ML-estimated fundamental band gap of Ag2GeSe2Te at 300 K: 0.9 electron volts
ML-estimated fundamental band gap of Cs5Ge0.4Sn0.6As3 at 300 K: 0.50 electron volts